{"compound": "B1 F6 Sr1", "space_group": "#2", "method": "ML-r²SCAN", "remark": "without LO-TO splitting", "highest optical phonon frequency at Γ [cm-1]": 932}